# Predictions of a model fitted to DFT for known or invented materials

We ran ML-r2SCAN on the IrGa–InGaAs2 (001) interface and found that its interfacial energy σ is 0.8 J m⁻².
We ran ML-r2SCAN on the YAu–ZnS (110) interface and found that its interfacial energy σ is -1.3 J m⁻².
We ran ML-r2SCAN on the PtSn–InP (001) interface and found that its interfacial energy σ is 0.8 J m⁻².
We ran ML-r2SCAN on ScIr on GaAs(110) and found that its interfacial energy σ is 0.6 J m⁻².
When the NbRh–ZnO (0001) interface is calculated with ML-r2SCAN, the interfacial energy σ is -1.2 J m⁻².
We ran ML-r2SCAN on the ScGa3–AlAs (110) interface and found that its interfacial energy σ is 0.5 J m⁻².
We ran ML-r2SCAN on the MgCu2–6H-SiC (0001) interface and found that its interfacial energy σ is 1.6 J m⁻².
We ran ML-r2SCAN on MoP on AlGaN2(0001) and found that its interfacial energy σ is 1.4 J m⁻².
When La2Sn5 on 6H-SiC(000-1) is calculated with ML-r2SCAN, the interfacial energy σ is 1.5 J m⁻².
We ran ML-r2SCAN on Zr2Rh on AlN(0001) and found that its interfacial energy σ is 1.4 J m⁻².
We ran ML-r2SCAN on the HfGa2–Si (001) interface, with interfacial Se and found that its interfacial energy σ is 0.9 J m⁻².
We ran ML-r2SCAN on the Pt2Si–AlN (10-10) interface and found that its interfacial energy σ is 1.9 J m⁻².
When the YSb–BeTe (110) interface is calculated with ML-r2SCAN, the interfacial energy σ is -0.1 J m⁻².
We ran ML-r2SCAN on the Be–GaAs (001) interface and found that its interfacial energy σ is 1.7 J m⁻².
We ran ML-r2SCAN on the VPd3–AlAs (001) interface and found that its interfacial energy σ is 0.2 J m⁻².
When the Fe3N–AlN (10-10) interface is calculated with ML-r2SCAN, the interfacial energy σ is 3.2 J m⁻².